{"compound": "KNaBi4V2O12", "space_group": "P2/m", "method": "ML-r²SCAN+rVV10", "conduction-band density-of-states effective mass [m_0]": 2.8}
{"compound": "Na3Gd2H16N11", "space_group": "Pmmn, #59", "method": "ML-DFT (r2SCAN)", "conduction-band density-of-states effective mass [m_0]": 2.19}
{"compound": "Sr3La3AlGa2O12", "space_group": "Cmc2_1, #36", "method": "ML-r²SCAN+U", "conduction-band density-of-states effective mass [m_0]": 0.52}
{"compound": "KFeWO6", "space_group": "P312", "method": "ML-r²SCAN+U", "conduction-band density-of-states effective mass [m_0]": 10.1}
{"compound": "LiScSeO4", "space_group": "P63", "method": "ML-DFT (r2SCAN)", "conduction-band density-of-states effective mass [m_0]": 4.3}
{"compound": "Ba2YAg5O6 (barium yttrium silver oxide)", "space_group": "C2/m, #12", "method": "ML-DFT (r2SCAN)", "conduction-band density-of-states effective mass [m_0]": 1.01}
{"compound": "Cs5MnH8 (cesium manganese hydride)", "space_group": "Cmmm, #65", "method": "ML-DFT (r2SCAN)", "conduction-band density-of-states effective mass [m_0]": 2.11}
{"compound": "RaCaCu(PO4)2", "space_group": "P-1, #2", "method": "ML-DFT (r2SCAN)", "conduction-band density-of-states effective mass [m_0]": 18.0}